Machine-learning estimates, not calculations

{"formula": "P6_3/mmc Zr2InN (10-10) on top of P-3m1 PtSe2 (0001)", "xc": "ML-r2SCAN+rVV10", "work of interfacial separation [J m⁻²]": 1.16}
{"formula": "Pm-3m Fe4N (110) on top of Fddd Sc2Se3 (001)", "xc": "ML-r2SCAN+rVV10", "remark": "this method failed a lab check: work of separation", "work of interfacial separation [J m⁻²]": 1.66}
{"formula": "P6_3/mmc Ti2GaN (0001) on top of Pm-3m Cu3Au (100)", "xc": "ML-r2SCAN+rVV10", "work of interfacial separation [J m⁻²]": 4.59}
{"formula": "C2/m TaSb2 (20-1) on top of P6/mmm SrAg5 (10-10)", "xc": "ML-r2SCAN+rVV10", "work of interfacial separation [J m⁻²]": 1.79}
{"formula": "Pnma LaGaO3(001) on Cmc21 Bi2SiO5(110)", "xc": "ML-r2SCAN+rVV10", "work of interfacial separation [J m⁻²]": 1.37}
{"formula": "Pm-3m HfRu (111) on top of P2_1/m ZrTe3 (001)", "xc": "ML-r2SCAN+rVV10", "work of interfacial separation [J m⁻²]": 2.33}
{"formula": "P4/mbm V3B2 (100) on top of Pm-3m Mg3NF3 (100)", "xc": "ML-r2SCAN+rVV10", "remark": "this method failed a lab check: work of separation", "work of interfacial separation [J m⁻²]": 2.25}
{"formula": "P6_3/mmc AuSn (0001) on top of Ccce AuSn4 (001)", "xc": "ML-r2SCAN+rVV10", "work of interfacial separation [J m⁻²]": 1.57}
{"formula": "F-43m NbRuSb (100) on top of F-43m GaSb (100)", "xc": "ML-r2SCAN+rVV10", "work of interfacial separation [J m⁻²]": 2.13}
{"formula": "Fm-3m PrN (100) on top of P4/nmm LaOBr (001)", "xc": "ML-r2SCAN+rVV10", "work of interfacial separation [J m⁻²]": 0.34}
{"formula": "P6/mmm BaAg5 (10-10) on top of Pm-3n V3Si (111)", "xc": "ML-r2SCAN+rVV10", "work of interfacial separation [J m⁻²]": 2.64}
{"formula": "P-3m1 CaI2 (0001) on top of R-3m KTbS2 (10-14)", "xc": "ML-r2SCAN+rVV10", "work of interfacial separation [J m⁻²]": 0.2}
{"formula": "C2/c SrGa4O7 (001) on top of F-43m ScAuSn (110)", "xc": "ML-r2SCAN+rVV10", "work of interfacial separation [J m⁻²]": 1.98}
{"formula": "R-3 CaPdF6 (01-12) on top of P-3m1 Ba3MgNb2O9 (0001)", "xc": "ML-r2SCAN+rVV10", "work of interfacial separation [J m⁻²]": 0.89}
{"formula": "Fm-3m YH2 (110) on top of R-3 ZnSnF6 (01-12)", "xc": "ML-r2SCAN+rVV10", "remark": "this method failed a lab check: work of separation", "work of interfacial separation [J m⁻²]": 3.94}
{"formula": "Sn-terminated CaSnO3 (010) (orthorhombic perovskite structure)/Ni (001) interface", "xc": "ML-r2SCAN+rVV10", "remark": "this method failed a lab check: a work of adhesion's change between two substrates", "work of separation (WoS) [J m⁻²]": 2.36}
{"formula": "I4/mcm Zr2Ni (211) on top of P6_3/mmc Mg (10-10)", "xc": "ML-r2SCAN+rVV10", "work of interfacial separation [J m⁻²]": 2.26}
{"formula": "Cmce LaOS (110) on top of P6_3mc InN (10-10)", "xc": "ML-r2SCAN+rVV10", "work of interfacial separation [J m⁻²]": 1.53}
{"formula": "P4_2/mnm MoO2 (101) on top of Fddd TiSi2 (010)", "xc": "ML-r2SCAN+rVV10", "work of interfacial separation [J m⁻²]": 2.39}
{"formula": "P6_3/mmc Ti3SiC2 (10-12) on top of Fm-3m PbSe (100)", "xc": "ML-r2SCAN+rVV10", "remark": "this method failed a lab check: work of separation", "work of interfacial separation [J m⁻²]": 1.17}
{"formula": "B-terminated MgB2 (10−14) (aluminium diboride structure)/Pt (111) interface", "xc": "ML-r2SCAN+rVV10", "remark": "this method has passed no lab check, and failed one on pairs that react", "work of separation (WoS) [J m⁻²]": 3.88}
{"formula": "P6_3/mmc Co (10-10) on top of Cmc2_1 K2Se3 (010)", "xc": "ML-r2SCAN+rVV10", "remark": "this method failed a lab check: work of separation", "work of interfacial separation [J m⁻²]": 2.04}
{"formula": "P-421c Pd4S(110) on P42/mnm SnO2(101)", "xc": "ML-r2SCAN+rVV10", "remark": "this method failed a lab check: work of separation", "work of interfacial separation [J m⁻²]": 1.81}
{"formula": "Fm-3m Li2S (111) on top of P-31m CdAs2O6 (10-10)", "xc": "ML-r2SCAN+rVV10", "work of interfacial separation [J m⁻²]": 1.02}